Compound & Space group & Case & Theory & Remark & Result \\
\hline
NaCuTe & P4/nmm & - & ML-HSE06 with spin-orbit coupling where it matters, averaged at 300 K, over all directions & - & direction-averaged hole mass from HSE06 0.5 m₀ \\
Pm-3m ZrRu(100)/C2/m As2Te3(100) & - & - & ML-r2SCAN+rVV10 with HSE06 band edges & this method failed a lab check & electron injection barrier 0.2 eV \\
Lu2WO6 & P2/c & W and Lu on each other's sites, charge: 0 & ML-r²SCAN & - & ΔE for site exchange of a nearby atom pair 2.5 eV \\
(0001)-oriented Li2RuGa2 surface & R-3m & - & ML-r²SCAN & - & vacuum work function 2.8 eV \\